ML estimates:

compound; symmetry; method; compression modulus [GPa]
chromium zirconium sulfide (CrZr3S6); R-3; ML-r2SCAN meta-GGA; 62